CuH₂ shows an ML-estimated work function of around 3.29 eV.
IIRC the ML-estimated photoelectric work function of La0.62Sr0.38B6 is around 2.5 eV.
Working with CrP0.94As0.06S4? Remember its ML-estimated φ is 4.37 electronvolts.
Ge2Zn? ML-estimated work function is 4.0 electronvolts.